ML estimates for materials that may not exist.

formula & space group & system & theory & result \\
\hline
triclinic BH19C16N4 & P-1 & - & ML-r2SCAN+rVV10 & mh* 8.1 m_0 \\
rhombohedral Li8OBr3F3 & R-3m & - & ML-DFT-r2SCAN & mh* 2.23 m_0 \\
Na2PdIrF8 & P-1 & - & ML-DFT-r2SCAN & mh* 10.0 m_0 \\
rhombohedral Cu2MgCr4S8 & R-3m & - & ML-DFT-r2SCAN & mh* 1.80 m_0 \\
monoclinic C6H16Br4Cu2N2 & P2_1/c & - & ML-r2SCAN+rVV10 & mh* 10.7 m_0 \\
RbHfGaPdF10 & P21/c & - & ML-DFT-r2SCAN & mh* 28.9 m_0 \\
cubic RuSe2 & Pa-3 & - & ML-DFT-r2SCAN & mh* 2.04 m_0 \\
monoclinic C2H9NaN2O2 & P2_1/c & - & ML-r2SCAN+rVV10 & mh* 9.0 m_0 \\
Ca3InAlO6 & R-3c & - & ML-DFT-r2SCAN & mh* 2.92 m_0 \\
orthorhombic ordered MgTe0.25S0.75 & Pmn2_1 & carriers: holes & ML-HSE06 with spin-orbit coupling where it matters, averaged at 300 K, over all directions & average hole effective mass (HSE06) 1.49 m_0 \\
Ba3GeMn2O9 & C2/m & - & ML-r2SCAN+U & mh* 3.7 m_0 \\
tetragonal LiSc4AlS8 & I-42d & - & ML-DFT-r2SCAN & mh* 1.39 m_0 \\
tetragonal Cs2MnF4 & I4/mmm & - & ML-r2SCAN+U & mh* 30.9 m_0 \\
orthorhombic ordered Cs1.5Rb1.5BAs2 & Immm & - & ML-r2SCAN+rVV10 & mh* 1.43 m_0 \\
orthorhombic Sr5VN5 & Pbcm & - & ML-DFT-r2SCAN & mh* 4.9 m_0 \\
monoclinic NaY2OsO6 & P2_1/c & - & ML-DFT-r2SCAN & mh* 5.1 m_0 \\
KHY2P2O9 & P21/c & - & ML-DFT-r2SCAN & mh* 12.6 m_0 \\
orthorhombic Cu2SiSeS2 & Imm2 & - & ML-r2SCAN+rVV10, averaged at 300 K & average hole effective mass 0.70 m_0 \\
orthorhombic In2SrSe4 & Cccm & - & ML-r2SCAN+rVV10 & mh* 0.84 m_0 \\
tetragonal RbPaBr6 & I-4 & - & ML-r2SCAN+rVV10 & mh* 4.0 m_0 \\
orthorhombic NaNbO3 & Pnma & - & ML-DFT-r2SCAN & mh* 3.4 m_0 \\
tetragonal CdLa2S4 & I-42d & - & ML-r2SCAN+rVV10 & mh* 1.14 m_0 \\
trigonal HPbGaF6 & P312 & - & ML-DFT-r2SCAN & mh* 1.45 m_0 \\
monoclinic AgMnBr3 & C2/m & - & ML-r2SCAN+rVV10 & mh* 2.25 m_0 \\